Machine-learning estimates for real and hypothetical materials (not first-principles results)

Sr14Li2Y7Ta7O43 (P-4) by ML-r2SCAN → shear modulus 69 GPa
MgTaRh2 (#139) by ML-r2SCAN → B0 197 GPa